Machine-learning estimates, not calculations

Fm-3m Ir(111) on P-421m BaTe3(101); surrogate r2SCAN+rVV10 (remark: this method failed a lab check: work of separation); work of separation: 1.88 J/m²
cubic Ag(100)/SiC(100) (F$\bar{4}$3m) interface; surrogate r2SCAN+rVV10 (remark: this method failed a lab check: work of separation); work of separation: 2.83 J/m²
tetragonal ZnSiAs$_{2}$(100)/orthorhombic ZnGeN$_{2}$(010) interface; surrogate r2SCAN+rVV10; work of separation: 1.14 J/m²
R-3m BaSiF6(11-20) on I4/mmm Th2N2Te(101); surrogate r2SCAN+rVV10; work of separation: 0.63 J/m²
Pm-3m TbHg(100) on Fm-3m Co(100); surrogate r2SCAN+rVV10; work of separation: 3.46 J/m²
hexagonal Ti$_{3}$AlC$_{2}$(0001)/4H SiC(0001)B interface; surrogate r2SCAN+rVV10 (remark: this method failed a lab check: work of separation); work of separation: 6.3 J/m²
tetragonal WSi$_{2}$(001)/cubic NdMg$_{2}$(111) interface; surrogate r2SCAN+rVV10; work of separation: 3.16 J/m²
cubic MgAu(110)/trigonal Ti$_{3}$O(0001) interface; surrogate r2SCAN+rVV10; work of separation: 3.05 J/m²
cubic Pd(100)/tetragonal CuAlS$_{2}$(101) interface; surrogate r2SCAN+rVV10 (remark: this method failed a lab check: work of separation); work of separation: 1.88 J/m²
orthorhombic RuB$_{2}$(110)/cubic CaS(100) interface; surrogate r2SCAN+rVV10 (remark: this method failed a lab check: work of separation); work of separation: 0.92 J/m²
orthorhombic Cu$_{3}$Al(100)/tetragonal MoSi$_{2}$(101) interface; surrogate r2SCAN+rVV10; work of separation: 3.19 J/m²
R32 Ni3S2(10-11) on Pm-3m BaNbO3(100); surrogate r2SCAN+rVV10; work of separation: 1.87 J/m²
film of Ti(0001) on corundum-structured Ga$_{2}$O$_{3}$(11$\bar{2}$0); surrogate r2SCAN+rVV10 (remark: this method failed a lab check: a work of adhesion's change between two substrates); work of separation: 4.76 J/m²
tetragonal Pd$_{4}$S(100)/tetragonal In(101) interface; surrogate r2SCAN+rVV10; work of separation: 2.94 J/m²
cubic NiMnSb(100)/rhombohedral Ba$_{2}$BiSbO$_{6}$(01$\bar{1}$2) interface; surrogate r2SCAN+rVV10 (remark: this method failed a lab check: work of separation); work of separation: 1.53 J/m²
P42/nmc HfO2(001) on F-43m InP(110); surrogate r2SCAN+rVV10; work of separation: 0.7 J/m²
orthorhombic CuSbS$_{2}$(001)/tetragonal Ag$_{2}$ZnSnS$_{4}$(001) interface; surrogate r2SCAN+rVV10; work of separation: 0.57 J/m²
cubic BP(111)A/cubic C(111) interface; surrogate r2SCAN+rVV10; work of separation: 5.2 J/m²
film of trigonal gallium phosphate (10-10) on hexagonal barium nickelate (10-10); surrogate r2SCAN+rVV10; work of separation: 0.48 J/m²
cubic CoAl(110)/cubic Co$_{2}$MnGa(110) interface; surrogate r2SCAN+rVV10; work of separation: 5.03 J/m²
cubic Fe(110)/rhombohedral Al$_{2}$O$_{3}$(0001) interface; surrogate r2SCAN+rVV10 (remark: this method failed a lab check: work of separation); work of separation: 1.45 J/m²
cubic Li(110)/orthorhombic BaCeO$_{3}$(010) interface; surrogate r2SCAN+rVV10 (remark: this method failed a lab check: work of separation); work of separation: 1.41 J/m²
rhombohedral NaLuS$_{2}$(10$\bar{1}$4)/tetragonal SrMoO$_{4}$(001) interface; surrogate r2SCAN+rVV10; work of separation: 0.91 J/m²
P213 RhSi(111) on F-43m ZnS(111)A; surrogate r2SCAN+rVV10 (remark: this method failed a lab check: work of separation); work of separation: 1.72 J/m²